Approximate values from a learned model for known or invented materials (not first-principles results):

Calculations on Y2Al3VNiPd4 (I4/mcm) with ML-r²SCAN, from the Fermi surface yield an average plasma frequency of 2.72 eV.
With ML-r2SCAN, we obtain for PtGaSi (#216) a plasma frequency of 7.52 eV.
Calculations on NbCoB (#11) with ML-r2SCAN yield a r2SCAN plasma frequency of 2.65 eV.
Calculations on L12 ScRh<sub>3</sub> with ML-r2SCAN yield a plasma frequency of 6.11 eV.
With ML-r2SCAN, we obtain for ErSi<sub>3</sub> (#221) a plasma frequency of 7.99 eV.
Calculations on La<sub>4</sub>Ag<sub>2</sub>Sb<sub>2</sub>Te<sub>2</sub>P (#139) with ML-r²SCAN+rVV10 yield a plasma frequency of 2.61 eV.
With ML-r2SCAN, we obtain for LaCoGa<sub>2</sub> (#63) a r2SCAN plasma frequency of 2.90 eV.
With ML-r2SCAN, we obtain for Ti16Re6Bi2B3C11 (I4/mmm) a plasma frequency of 2.82 eV.
With ML-r2SCAN, we obtain for ordered Hf<sub>0.5</sub>Ti<sub>0.5</sub>In<sub>0.5</sub>Al<sub>0.5</sub> (#99) a plasma frequency of 4.06 eV.
With ML-r2SCAN, we obtain for SRhSi (P4/nmm) a plasma frequency of 3.84 eV.
With ML-r²SCAN+rVV10, we obtain for Y<sub>6</sub>CrSb<sub>2</sub> (#189) a plasma frequency of 1.50 eV.
Calculations on HfZrRh (P4/mmm) with ML-r2SCAN yield a plasma frequency of 4.18 eV.